## monoclinic Fe11 O16 in P2/m
ML-DFT (r2SCAN) results
hole mass: 4.7 m_e

## rhombohedral Al4 Ca1 Mg1 O8 in R3m
ML-DFT (r2SCAN) results
hole mass: 5.5 m_e

## hexagonal Ba2 Fe1 Np1 S6 in P6222
ML-r2SCAN+U results
hole mass: 2.59 m_e

## orthorhombic Cl2 K1 P1 Zn2 in Cmcm
ML-DFT (r2SCAN) results
hole mass: 0.71 m_e

## rhombohedral Ag1 F2 Na1 in R-3m
ML-DFT (r2SCAN) results
hole mass: 4.3 m_e

## monoclinic Ge1 Sn1 Te3 in P21/c, carriers: holes
ML-HSE06 with spin-orbit coupling where it matters, averaged at 300 K, over all directions results
mean hole mass in HSE06: 0.51 mₑ

## monoclinic Ba1 Cu1 Sb1 Se3 in P21/m
ML-r2SCAN+rVV10 results
hole mass: 1.49 m_e

## trigonal Al2 Ge1 O6 Sr1 in P312
ML-DFT (r2SCAN) results
hole mass: 4.1 m_e

## monoclinic Cs1 K2 O6 Os1 Rb2 in C2/m
ML-DFT (r2SCAN) results
hole mass: 14.1 m_e

## rhombohedral C1 N2 Zn1 in R-3m
ML-DFT (r2SCAN) results
hole mass: 0.86 m_e

## triclinic Ag1 B3 Cr2 Fe3 In1 O17 in P-1
ML-DFT (r2SCAN) results
hole mass: 9.3 m_e

## orthorhombic As1 Ca2 Cd1 P1 in Cmc21
ML-r2SCAN+rVV10 results
hole mass: 0.48 m_e

## tetragonal Ag2 As1 Na1 Se4 in I-42m
ML-DFT (r2SCAN) results
hole mass: 0.70 m_e

## PbSnO3 in P2/c
ML-DFT (r2SCAN) results
hole mass: 1.74 m_e

## orthorhombic Ge3 H8 N7 in P212121
ML-r2SCAN+rVV10 results
hole mass: 7.6 m_e

## tetragonal Be4 Li1 P3 in I4mm
ML-DFT (r2SCAN) results
hole mass: 0.46 m_e

## orthorhombic La(HPO3)(H2PO2)·2H2O in P212121
ML-r2SCAN+rVV10 results
hole mass: 7.5 m_e

## Fr2KSbBr6 in Pn-3m
ML-r2SCAN+rVV10 results
hole mass: 1.59 m_e

## Ge11H16N6O6 in P-1
ML-r2SCAN+rVV10 results
hole mass: 5.1 m_e

## monoclinic B1 Fe2 K1 Po4 Rb4 S3 in C2
ML-r2SCAN+rVV10 results
hole mass: 2.20 m_e

## TiSiGeN4 in Pm
ML-DFT (r2SCAN) results
hole mass: 1.28 m_e

## orthorhombic Ca1 In3 La1 O7 in Cmm2
ML-DFT (r2SCAN) results
hole mass: 1.97 m_e

## monoclinic Cl6 Ir1 Tl1 in C2/m
ML-r2SCAN+rVV10 results
hole mass: 2.39 m_e

## cubic Ca1 Mn3 O4 in Pm-3m
ML-r2SCAN+U results
hole mass: 1.84 m_e